Machine-learning estimates, not calculations

When P63/mmc NiSb(10-10) on P63/mmc Co(10-10) is calculated with ML-estimated r2SCAN+rVV10, the work of separation is 2.76 J/m².
When a P6_3/mmc GaSe(0001)/P4_2/m La2Pd2O5(110) junction is calculated with ML-estimated r2SCAN+rVV10, the work of separation is 0.49 J/m².